Values estimated by a neural network (not simulated directly):

[ML-r2SCAN with HSE06 band edges] Ca2LaRhO6 [#14], hydrogen interstitial defect (remark: further charges may be stable): charge-state transition level (1+/0) under the CBM = 0.43 eV
[ML-HSE06] Mo32SeS63 [#156], substitutional silicon impurity at the sulfur site (remark: further charges may be stable): charge-state transition level (1+/0) under the CBM = 0.87 eV
[ML-r2SCAN with HSE06 band edges] CuNiVO4 [#63], substitutional magnesium impurity at the copper site (remark: further charges may be stable): charge-state transition level (1+/0) under the CBM = 0.92 eV
[ML-HSE06] ZnSnO3 [R3c], N on O's site (remark: further charges may be stable): charge-state transition level (1+/0) under the CBM = 2.16 eV
[ML-HSE06] BaHfN2 [#129], substitutional oxygen impurity at the nitrogen site (remark: further charges may be stable): charge-state transition level (1+/0) under the CBM = 0.00 eV
[ML-r2SCAN with HSE06 band edges] MgIn2SiAs4 [#121], antisite silicon on the indium sublattice (remark: further charges may be stable): charge-state transition level (1+/0) under the CBM = 0.00 eV
[ML-r2SCAN+rVV10 with HSE06 band edges] PtN2S2 [C2/m], C on N's site (remark: further charges may be stable): charge-state transition level (1+/0) under the CBM = 1.44 eV
[ML-r2SCAN+rVV10 with HSE06 band edges] Ba2ZnAs2S6 [#4], antisite sulfur on the arsenic sublattice (remark: further charges may be stable): charge-state transition level (1+/0) under the CBM = 1.76 eV
[ML-r2SCAN with HSE06 band edges] ordered In1.5Ga0.5O3 [#148], substitutional silicon impurity at the gallium site (remark: further charges may be stable): charge-state transition level (1+/0) under the CBM = 0.03 eV
[ML-r2SCAN with HSE06 band edges] CuIn2PS2 [#119], hydrogen interstitial defect (remark: further charges may be stable): charge-state transition level (1+/0) under the CBM = 0.00 eV
[ML-HSE06] PtP2 [#205], substitutional antimony impurity at the phosphorus site (remark: further charges may be stable): charge-state transition level (1+/0) under the CBM = 1.73 eV
[ML-HSE06] NaAu(BrO3)4 [#1], sodium monovacancy (remark: further charges may be stable): charge-state transition level (1+/0) under the CBM = 3.17 eV
[ML-HSE06] Hf3TiO8 [I-42m], Nb on Hf's site (remark: further charges may be stable): charge-state transition level (1+/0) under the CBM = 1.50 eV
[ML-DD-RSH-CAM] Y2Se3 [#70], substitutional arsenic impurity at the selenium site (remark: further charges may be stable): charge-state transition level (1+/0) under the CBM = 1.77 eV
[ML-DD-RSH-CAM] LiScO2 [#166], antisite lithium on the scandium sublattice (remark: further charges may be stable): charge-state transition level (1+/0) under the CBM = 5.65 eV
[ML-r2SCAN with HSE06 band edges] Hf2RuPdBi2 [I-42d], interstitial H (remark: further charges may be stable): charge-state transition level (1+/0) under the CBM = 0.00 eV
[ML-r2SCAN+rVV10 with HSE06 band edges] In2Se2S [I41md], Y on Se's site (remark: further charges may be stable): charge-state transition level (1+/0) under the CBM = 0.62 eV
[ML-r2SCAN+rVV10 with HSE06 band edges] TeSe [#1], substitutional nitrogen impurity at the selenium site (remark: further charges may be stable): charge-state transition level (1+/0) under the CBM = 0.87 eV
[ML-r2SCAN with HSE06 band edges] BiScIrO6 [#33], antisite iridium on the scandium sublattice (remark: further charges may be stable): charge-state transition level (1+/0) under the CBM = 0.33 eV
[ML-DD-RSH-CAM] ordered CuIn0.5Al0.5S2 [#121], substitutional chromium impurity at the copper site (remark: further charges may be stable): charge-state transition level (1+/0) under the CBM = 0.94 eV
[ML-HSE06] ZnTe [P63mc], Cr on Zn's site (remark: further charges may be stable): charge-state transition level (1+/0) under the CBM = 2.27 eV
[ML-DD-RSH-CAM] InAl2BS6 [#144], substitutional silicon impurity at the aluminum site (remark: further charges may be stable): charge-state transition level (1+/0) under the CBM = 0.80 eV
[ML-r2SCAN with HSE06 band edges] Ag2P3 [#12], substitutional selenium impurity at the phosphorus site (remark: further charges may be stable): charge-state transition level (1+/0) under the CBM = 0.09 eV
[ML-HSE06] BaBi2O6 [#162], oxygen monovacancy (remark: further charges may be stable): charge-state transition level (1+/0) under the CBM = 0.58 eV
[ML-HSE06] Bi9VO16 [P-4], interstitial H (remark: further charges may be stable): charge-state transition level (1+/0) under the CBM = 0.88 eV
[ML-r2SCAN with HSE06 band edges] CaTiO3 [#161], oxygen monovacancy (remark: further charges may be stable): charge-state transition level (1+/0) under the CBM = 0.51 eV
[ML-r2SCAN with HSE06 band edges] ZnIn2O4 [Fd-3m], N on O's site (remark: further charges may be stable): charge-state transition level (1+/0) under the CBM = 1.77 eV
[ML-HSE06] Sc2GeSe5 [Imm2], F on Se's site (remark: further charges may be stable): charge-state transition level (1+/0) under the CBM = 0.32 eV
[ML-r2SCAN with HSE06 band edges] BaZnGaF7 [#14], substitutional uranium impurity at the barium site (remark: further charges may be stable): charge-state transition level (1+/0) under the CBM = 2.02 eV
[ML-r2SCAN+rVV10 with HSE06 band edges] La3Cu3As4 [I-43d], interstitial As (remark: further charges may be stable): charge-state transition level (1+/0) under the CBM = 0.19 eV
[ML-DD-RSH-CAM] RuGa2 [#70], substitutional silicon impurity at the gallium site (remark: further charges may be stable): charge-state transition level (1+/0) under the CBM = 0.00 eV
[ML-HSE06] TlTa3O6(SeO3)2 [#164], substitutional chlorine impurity at the oxygen site (remark: further charges may be stable): charge-state transition level (1+/0) under the CBM = 0.85 eV